Approximate values from a learned model for possibly hypothetical materials:

Calculations on orthorhombic Cr₂SrO₄ [Ama2] with ML-DFT-r2SCAN yield an elastic constant C12 of 76 GPa. With ML-DFT-r2SCAN, we obtain for rhombohedral barium hexafluororhodate(IV) [R3̄m] an elastic constant C12 of 42 GPa. Calculations on hexagonal Fe₉Zn₂VHf₇ [P6mm] with ML-DFT-r2SCAN yield an elastic constant C12 of 80 GPa. Calculations on monoclinic La₃Ba₁₁I₂F₂₉ [P2₁/c] with ML-DFT-r2SCAN yield an elastic constant C12 of 39 GPa. With ML-DFT-r2SCAN, we obtain for cubic ThP₁₃ [Fm3̄c] an elastic constant C12 of 28 GPa. Calculations on cubic WPaBa₂O₆ [Fm3̄m] with ML-r²SCAN+U yield an elastic constant C12 of 81 GPa. Calculations on BaIr2Al5 [Immm] with ML-DFT-r2SCAN yield an elastic constant C12 of 50 GPa. With ML-DFT-r2SCAN, we obtain for tetragonal Al₂IrRh [P4/mmm] an elastic constant C12 of 158 GPa.